Estimated by a model fitted to DFT

Compound & Case & Theory & E$_{bind}$ (energy cost of separating the pair) for Fermi energy at mid-gap [eV] \\
\hline
bixbyite In$_{2}$O$_{3}$ & complex of Nb replacing In and Ti replacing In & surrogate DFT-HSE06 & -0.5 \\